Output of a DFT surrogate for known or invented materials (not simulated directly).

Calculations on Mg6CdBaO8 [P4/mmm, no. 123] with ML-r2SCAN yield a conduction-band effective mass of 0.38 mₑ.
Calculations on Si and P on each other's sites in P2SiS5 [Fddd] (charge: 0) with ML-r2SCAN+U yield a defect formation energy E_form of a closely spaced antisite pair of 1.65 eV.